ML estimates for known or invented materials (not simulated directly):

Crystal & Space group & System & Theory & Remark & Result \\
\hline
Al5As3S2O & I213 & - & ML-r²SCAN+rVV10 & - & bulk modulus 60 GPa \\
Fm-3m NaCl(100) on I4/mmm Bi2O2Te(103), fit 2 & - & - & ML-r²SCAN+rVV10 with HSE06 band edges & - & valence offset (film less substrate) -2.98 eV \\
Ta₃NaS₈ & P2₁/c, no. 14 & - & ML-r²SCAN, quasi-harmonic to first order & - & mean linear thermal expansion at 300 K by r2SCAN 18.2 10⁻⁶/K \\
InₓGa₁₋ₓAs (x = 0.125)/AlₓGa₁₋ₓAs (x = 0.5625) interface grown on GaAs(110) & - & - & ML-HSE06+SOC & this method failed a lab check & hole barrier from the first layer into the second 0.40 eV \\
AuNi₃Ta₆Y₃C₈ & P1, no. 1 & - & ML-DFT-r2SCAN & - & predicted band gap 0.00 eV \\
Au₂CuBa₈ & C2/m, no. 12 & - & ML-DFT-r2SCAN & - & mean linear thermal expansion at 300 K 18.6 ppm/K \\
strontium metaantimonate (SrSb₂O₆) & P3̄1m, no. 162 & - & ML-DFT-r2SCAN & - & electronic permittivity 3.23 \\
amorphous Hf45La37Zr18 oxide & - & - & ML-r²SCAN+rVV10 & a learned potential made the glass & formation energy -3.76 eV/atom \\
Y₁₃P₄RhSe₈ & Cmmm, no. 65 & - & ML-vdW-DF3-opt2 & - & predicted band gap 0.00 eV \\
NbFeSb & F-43m & Fe vacancy, in the growth that favours it most & ML-r²SCAN with HSE06 band edges & further charges may be stable & formation energy with Fermi level in mid gap 1.39 eV \\
PdSn3 on AlN(0001) & - & - & ML-DFT-r2SCAN & - & interface energy 1.76 J/m² \\
NiTiSc₂ & Fm3̄m, no. 225 & - & ML-DFT-r2SCAN & - & formation energy -0.11 eV per atom \\
a-La₀.₅₃Hf₀.₂₈Al₀.₁₉Ox & - & - & ML-r²SCAN+rVV10 & a learned potential made the glass & formation energy -3.67 eV/atom \\
CaB₉O & R3̄m, no. 166 & H_O center, at the chemical potential limit most favorable to the defect & ML-r²SCAN with HSE06 band edges & further charges may be stable & formation energy with Fermi level in mid gap 0.94 eV \\
Be₃NiTe₄(112̄0) surface & P3m1, no. 156 & - & ML-r²SCAN+rVV10 & - & ionization potential 5.09 eV \\
PSnTe(001) surface & P4/nmm, no. 129 & - & ML-DFT-r2SCAN & - & work function 4.43 eV \\
Al0.625Ga0.375As0.375Sb0.625/Cd0.125Mg0.875Se on InP(001) & - & - & ML-HSE06+SOC & this method failed a lab check & electron barrier from the first layer into the second -0.38 eV \\
Bi(011̄2)–1L-MoSe₂ interface & - & - & ML-r²SCAN+rVV10 with HSE06 band edges & this method failed a lab check & electron barrier 0.55 eV \\
AlₓGa₁₋ₓAs (x = 0.0625)/Al₀.₄₃₇₅Ga₀.₅₆₂₅As₀.₁₈₇₅Sb₀.₈₁₂₅ interface grown on InP(001) & - & - & ML-HSE06+SOC & this method failed a lab check & hole barrier from the first layer into the second -0.38 eV \\
Hf2CrSi2 & C2/m & - & ML-DFT-r2SCAN & - & shear modulus 99 GPa \\
Ag3Y & Fm-3m & - & ML-DFT-r2SCAN & - & resistivity at 300 K 14.0 μΩ cm \\
Mo₂CoCrZn₂O₉ & Pbca, no. 61 & - & ML-DFT-r2SCAN & - & formation energy -1.92 eV per atom \\
film of Cu₃Au(111) on lithiophosphate-type Li₃PO₄(110) & - & - & ML-r²SCAN+rVV10 with HSE06 band edges & - & electron barrier 4.86 eV \\
CuGd₂FrSe₄ & R3̄m, no. 166 & - & ML-DFT-HSE06 & - & predicted band gap 2.11 eV \\
glaserite-type Mo₂NaK₃O₈ & P3̄m1, no. 164 & - & ML-r²SCANh & without LO-TO splitting & highest zone-center phonon frequency 961 cm⁻¹ \\
LiLa2O5 & P-1 & - & ML-DFT-r2SCAN & - & formation energy -2.70 eV per atom \\
amorphous In66Ga22Zn12 oxide & - & - & ML-r²SCAN+rVV10 & a learned potential made the glass & density 6.45 g/cm³ \\
SnCdAu₂ & P2₁/m, no. 11 & Au–Cd antisite pair, charge: 0 & ML-DFT-r2SCAN & - & energy to exchange two nearby atoms 0.29 eV \\
Ni₂Ca₂SbP & P6̄m2, no. 187 & - & ML-DFT-r2SCAN & - & predicted band gap 0.00 eV \\
body-centered tetragonal indium & - & Al at infinite dilution & ML-DFT-r2SCAN & - & heat of solution from its element 0.55 eV \\
Au₅Ca₄Si₂ & P2/m, no. 10 & Au–Si antisite pair, charge: 0 & ML-DFT-r2SCAN & - & energy to exchange two nearby atoms 0.35 eV \\
K8In2O7 & P21/c & (023) surface & ML-DFT-r2SCAN & - & surface energy 0.49 J/m² \\